Neural-network predictions for materials that may not exist (not first-principles results)

SiAlTe2 (C2/m, monoclinic), neutral missing silicon atom, under silicon-rich conditions by ML-r²SCAN+rVV10 => defect formation energy 0.79 eV
Be2InSbO6 (R3), neutral O vacancy, O-rich by ML-DFT-r2SCAN => defect formation energy 4.20 eV
Li6SbPO8 (Pbam), neutral O vacancy, O-rich by ML-r²SCAN+rVV10 => defect formation energy 3.77 eV
Tl2O2(CN2) (P-3m1, trigonal), neutral missing nitrogen atom, under nitrogen-rich conditions by ML-DFT-r2SCAN => defect formation energy 1.69 eV
Ca3BiSb (Pmmn, orthorhombic), neutral missing antimony atom, under antimony-rich conditions by ML-DFT-r2SCAN => defect formation energy 3.78 eV
Hf3TiC2Sb2 (P3m1), neutral Sb vacancy, Sb-rich by ML-DFT-r2SCAN => defect formation energy 0.96 eV
TaAg2Zn9 (I41/amd), neutral Zn vacancy, Zn-rich by ML-DFT-r2SCAN => defect formation energy 0.49 eV
Pr3Pd6Sb5 (Pmmn, orthorhombic), neutral missing antimony atom, under antimony-rich conditions by ML-DFT-r2SCAN => defect formation energy 2.08 eV
PbZr2O6 (C2/m, monoclinic), neutral missing oxygen atom, under oxygen-rich conditions by ML-DFT-r2SCAN => defect formation energy 1.76 eV
Ba2Zn3O8 (P-1, triclinic), neutral missing zinc atom, under zinc-rich conditions by ML-r²SCAN+U => defect formation energy 3.75 eV
Ra8ZrTi7O24 (I4mm, tetragonal), neutral missing titanium atom, under titanium-rich conditions by ML-DFT-r2SCAN => defect formation energy 13.29 eV
C12H14O7 (P21, monoclinic), neutral missing oxygen atom, under oxygen-rich conditions by ML-DFT-r2SCAN => defect formation energy 2.39 eV
SrCaGa9Ge9Ir4 (P-1, triclinic), neutral missing iridium atom, under iridium-rich conditions by ML-DFT-r2SCAN => defect formation energy 2.63 eV
ScHfSb (I4/mmm), neutral Sb vacancy, Sb-rich by ML-DFT-r2SCAN => defect formation energy 4.38 eV
Tl3Ga2Bi4 (C2/c, monoclinic), neutral missing bismuth atom, under bismuth-rich conditions by ML-r²SCAN+rVV10 => defect formation energy 0.60 eV
YAlSe3 (Pnma, orthorhombic), neutral missing selenium atom, under selenium-rich conditions by ML-DFT-r2SCAN => defect formation energy 3.25 eV